Task: estimate the ML-r²SCAN result for CdSrBaSi2O7 (P-3m1).
Answer: electronic permittivity 3.2

Q: What does ML-r²SCAN give for SrB2O4 (P21/c)?
A: The electronic permittivity by r2SCAN is 2.9.

Q: What does ML-r²SCAN give for monoclinic manganese zinc telluride (MnZn$_{2}$Te$_{3}$) (Cc)?
A: The electronic permittivity by r2SCAN is 7.5.

Q: What does ML-r²SCAN give for tetragonal GaZr$_{4}$NdSr$_{3}$O$_{14}$ (P4/nmm)?
A: The electronic permittivity is 4.3.

Task: estimate the ML-r²SCAN result for orthorhombic Ca$_{2}$P$_{2}$O$_{7}$ (calcium pyrophosphate) (Pnma).
Answer: electronic permittivity 2.6

Q: What does ML-HSE06 give for cubic copper zinc manganese oxide (Cu$_{2}$ZnMn$_{3}$O$_{8}$) (P4$_{3}$32)?
A: The electronic permittivity is 9.

Q: What does ML-r2SCAN+U and HSE06 give for Ag4Cu3F10 (Immm)?
A: The electronic permittivity is 2.8.

Task: estimate the ML-r²SCAN result for DyAl3(LaO3)4 (R32).
Answer: electronic permittivity 4.4

Q: What does ML-r²SCAN give for Na6(PO4)2·H2O (C2/c)?
A: The electronic permittivity is 2.3.

Q: What does ML-r²SCAN give for SnWO4 (P21/m)?
A: The electronic permittivity by r2SCAN is 5.3.

Q: What does ML-HSE06 give for monoclinic BiBGeS$_{4}$ (P2$_{1}$)?
A: The electronic permittivity is 6.7.

Task: estimate the ML-r²SCAN result for CaBi6V4O20 (P-1).
Answer: electronic permittivity 5.0

Q: What does ML-HSE06 give for orthorhombic NiLa$_{5}$N$_{2}$O$_{5}$ (Pnma)?
A: The electronic permittivity is 5.5.

Q: What does ML-r²SCAN give for monoclinic LaVO$_{4}$ (lanthanum vanadate) (P2$_{1}$)?
A: The electronic permittivity is 4.3.

Q: What does ML-HSE06 give for Ba3ZnON2 (P4/mmm)?
A: The electronic permittivity is 5.1.

Task: estimate the ML-HSE06 result for monoclinic aluminum selenide (Al$_{2}$Se$_{5}$) (C2/m).
Answer: electronic permittivity 7.5

Task: estimate the ML-r²SCAN result for tetragonal AlBeMgAgTe$_{4}$ (P4$_{2}$/mnm).
Answer: electronic permittivity by r2SCAN 6.7

Task: estimate the ML-HSE06 result for tetragonal zinc bismuth aluminum telluride (ZnBiAlTe$_{4}$) (I$\bar{4}$).
Answer: electronic permittivity 10

Task: estimate the ML-r²SCAN result for monoclinic barium actinium fluoride (BaAc$_{2}$F$_{8}$) (C2/m).
Answer: electronic permittivity 2.5

Q: What does ML-HSEsol give for orthorhombic LaYO$_{3}$ (lanthanum yttrium oxide) (Pnma)?
A: The electronic permittivity is 4.0.

Task: estimate the ML-HSE06 result for LaAlTeO6 (P-31c).
Answer: electronic permittivity 3.4

Q: What does ML-HSE06 give for rhombohedral Li$_{8}$SbNb$_{7}$O$_{24}$ (R3)?
A: The electronic permittivity is 4.4.

Task: estimate the ML-HSE06, on the structure from r2SCANh result for PtGe11O24 (C2).
Answer: electronic permittivity in HSE06 3.6

Task: estimate the ML-r2SCAN and HSE06 result for monoclinic bismuth titanium tantalum oxide (Bi$_{3}$TiTaO$_{9}$) (P2$_{1}$).
Answer: electronic permittivity 5.4